ML estimates for real and hypothetical materials (not simulated directly)

Fr9Rb3SrSn4Te11 (space group #2) was studied in ML-r2SCAN+rVV10, where its theoretical density equals 5.14 g/cc.